Surrogate-model predictions

4H-SiC in #186, vacancy–copper defect pair (V(Si)–Cu(i)) | estimated hybrid DFT (HSE06) | E_bind for V(Si)^{0} + Cu(i)^{+1} ⇌ (V(Si)–Cu(i))^{+1} (energy released on pairing) 1.94 eV
bixbyite In2O3, sodium–vacancy defect pair (Na(In)–V(In)) | ML-estimated hybrid DFT (HSE06) | E_bind for Na(In)^{0} + V(In)^{+1} ⇌ (Na(In)–V(In))^{+1} (energy released on pairing) 2.01 eV
zinc-blende Si0.5Ge0.5, silver–nitrogen defect pair (Ag(Ge)–N(Si)), long-range-ordered alloy | surrogate hybrid DFT (HSE06) (remark: shallow levels aren't counted) | trap level E_t − E_v (+1/0) 0.01 eV
hexagonal GaN, selenium–chromium defect pair (Se(N)–Cr(i)) | ML-estimated hybrid DFT (HSE06) (remark: shallow levels aren't counted) | trap level E_t − E_v (+2/+1) 2.11 eV
wurtzite BeO, lutetium–magnesium defect pair (Lu(Be)–Mg(Be)) | surrogate hybrid DFT (HSE06) | E_bind for E_F = E_v + E_g/2 (energy released on pairing) 0.07 eV
Si-I, vacancy–chromium defect pair (V(Si)–Cr(i)) | ML-predicted hybrid DFT (HSE06) (remark: shallow levels aren't counted) | trap level E_t − E_v (0/-1) 0.75 eV
tetragonal TiSrO3, carbon–scandium defect pair (C(Sr)–Sc(Ti)) | estimated hybrid DFT (HSE06) (remark: shallow levels aren't counted) | trap level E_t − E_v (+2/+1) 0.46 eV
rhombohedral AlLaO3, yttrium–cobalt defect pair (Y(La)–Co(i)) | ML-hybrid DFT (HSE06) (remark: shallow levels aren't counted) | trap level E_t − E_v (+2/+1) 2.57 eV
wurtzite ZnO, silver–silicon defect pair (Ag(Zn)–Si(O)) | surrogate hybrid DFT (HSE06) (remark: shallow levels aren't counted) | trap level E_t − E_v (0/-1) 2.04 eV
wurtzite AlN, tin–tellurium defect pair (Sn(Al)–Te(N)) | surrogate hybrid DFT (HSE06) | E_bind for Sn(Al)^{+1} + Te(N)^{+2} ⇌ (Sn(Al)–Te(N))^{+3} (energy released on pairing) -1.08 eV
zinc-blende ZnSe in #216, lanthanum hopping between interstitial positions, triply positive | ML-predicted DFT (r2SCAN) | migration barrier 1.33 eV
CuAu-type In0.5Ga0.5As, tungsten–nickel defect pair (W(Ga)–Ni(i)), long-range-ordered alloy | estimated hybrid DFT (HSE06) (remark: shallow levels aren't counted) | trap level E_t − E_v (+2/+1) 0.16 eV
monoclinic HfO2, indium–yttrium defect pair (In(Hf)–Y(Hf)) | ML-predicted hybrid DFT (HSE06) | E_bind for In(Hf)^{0} + Y(Hf)^{0} ⇌ (In(Hf)–Y(Hf))^{0} (energy released on pairing) 1.06 eV
sinoite (Si2N2O), hafnium–nitrogen defect pair (Hf(Si)–N(O)) | surrogate hybrid DFT (HSE06) (remark: shallow levels aren't counted) | trap level E_t − E_v (-1/-3) 6.38 eV
bulk 2H-MoS2 in #194, silver hopping between interstitial positions, doubly positive | ML-estimated DFT (r2SCAN) | migration barrier 0.65 eV
corundum (Al2O3), yttrium–fluorine defect pair (Y(Al)–F(i)) | ML-predicted hybrid DFT (HSE06) | E_bind for Y(Al)^{0} + F(i)^{+1} ⇌ (Y(Al)–F(i))^{+1} (energy released on pairing) 0.74 eV
zircon-type HfSiO4, germanium–yttrium defect pair (Ge(Si)–Y(Si)) | ML-estimated hybrid DFT (HSE06) | E_bind for Ge(Si)^{0} + Y(Si)^{0} ⇌ (Ge(Si)–Y(Si))^{0} (energy released on pairing) 0.08 eV
ZnGaInO4 in #10, phosphorus–silicon defect pair (P(In)–Si(In)), long-range-ordered alloy | surrogate hybrid DFT (HSE06) | E_bind for n-type limit, E_F = E_c (energy released on pairing) 0.5 eV
rutile SnO2 in P42/mnm, La on Sn's site next to Y on Sn's site | surrogate hybrid DFT (HSE06) (remark: shallow levels aren't counted) | trap depth E_c − E_t (-1/-2) 1.34 eV
diamond-cubic Ge in #227, silver–zinc defect pair (Ag(Ge)–Zn(Ge)) | ML-hybrid DFT (HSE06) | E_bind for Ag(Ge)^{-1} + Zn(Ge)^{-2} ⇌ (Ag(Ge)–Zn(Ge))^{-3} (energy released on pairing) 0.07 eV
anatase TiO2 in #141, beryllium–nitrogen defect pair (Be(Ti)–N(i)) | estimated hybrid DFT (HSE06) (remark: shallow levels aren't counted) | trap level E_t − E_v (-1/-2) 2.83 eV
rhombohedral YOF in #166, chromium hopping between interstitial positions, doubly positive | ML-predicted DFT (r2SCAN) | migration barrier 1.73 eV
monoclinic ZrO2, sulfur–antimony defect pair (S(O)–Sb(Zr)) | ML-predicted hybrid DFT (HSE06) (remark: shallow levels aren't counted) | trap level E_t − E_v (-1/-2) 5.19 eV
MgO in Fm-3m, Ti on Mg's site next to Ti on Mg's site | ML-hybrid DFT (HSE06) | E_bind for n-type limit, E_F = E_c (energy released on pairing) 0.35 eV